Estimates from a network trained on simulations (not simulated directly).

Task: estimate the ML-r²SCAN result for a neutral S vacancy in Cu2MgBaSe3S (space group Cm) (S-rich).
Answer: formation energy E_f 1.51 eV

Q: What does ML-r²SCAN give for Ag and Sn on each other's sites in Ag3Sn (space group Cmcm) (charge: 0)?
A: The formation energy of a close antisite pair is 0.41 eV.

Task: estimate the ML-r2SCAN+rVV10 result for PO2F (phosphenic fluoride) (space group P21/c).
Answer: enthalpy of formation -2.39 eV atom⁻¹

Q: What does ML-r2SCAN with HSE06 band edges give for ScCu/In2AsP(001) (remark: this method failed a lab check)?
A: The n-SBH is -0.28 eV.

Q: What does ML-r2SCAN+rVV10 with HSE06 band edges give for cubic AcH2(111) on a hexagonal Sc2O2S(0001) substrate (remark: this method failed a lab check)?
A: The n-SBH is 0.28 eV.

Q: What does ML-GGA-PBEsol give for the (211) face of AlSrY2 (space group Fm-3m)?
A: The work function Φ is 2.87 eV.

Task: estimate the ML-r²SCAN result for TiSi2/O-terminated diamond(001).
Answer: interface energy E_int -3.87 J m-2

Q: What does ML-r2SCAN+rVV10 with HSE06 band edges give for a cubic RbH(100)/cubic Ge(110) stack, coincidence cell 2?
A: The valence band lineup (RbH measured from Ge) is -0.70 eV.

Task: estimate the ML-r2SCAN+rVV10 with HSE06 band edges result for an orthorhombic Ba3P4(110)/cubic C(110) stack.
Answer: valence band lineup (Ba3P4 measured from C) 0.97 eV

Q: What does ML-GGA-PBEsol give for Zn2AgZr (space group Fm-3m)?
A: The shear modulus G is 38.8 GPa.

Q: What does ML-HSE06 on a learned potential's paths give for N migration by the interstitial mechanism in C4H7ON (space group P-1) (charge: 2, path: the easiest)?
A: The activation barrier for hopping is 0.67 eV.

Task: estimate the ML-r²SCAN result for the (0001) face of ordered Zr0.25Ti0.75C (space group R-3m).
Answer: work function Φ 3.05 eV